According to ML-r2SCAN+rVV10, SrCaCoSb (strontium calcium cobalt antimonide) in #216 has a Young's modulus of 67 GPa.

According to ML-r2SCAN+rVV10, Ag₃SbLa₂ in #71 has a reflectance (450 nm) of 42 %.

At the ML-r²SCAN level, FrY₃Ag₂F₁₂ (francium yttrium silver fluoride) in #14 shows a gap slope with pressure of -6 meV/GPa.

According to ML-r²SCAN, AlV₄Se₈ (aluminum vanadium selenide) in #216 has a size of the spin polarisation at Fermi level of 99 %.

According to ML-r2SCAN+rVV10, Sr₃AgAs₄ (strontium silver arsenide) in #71 has a states at the Fermi level of 0.24 per eV per atom.

At the ML-r2SCAN+rVV10 level, a TiSi₂ (010) (Cmcm)/M'-GdTaO₄ (11-1) stack shows an interface dipole of 0.0 eV.

According to ML-r²SCAN, intermetallic Ti₅CoPd₄ in #123 has a sunlight absorbed by an opaque piece of 40 %.

According to ML-r²SCAN, Mg₂MoGe₆ (magnesium molybdenum germanide) in #191 has a hydrostatic bulk modulus of 82 GPa.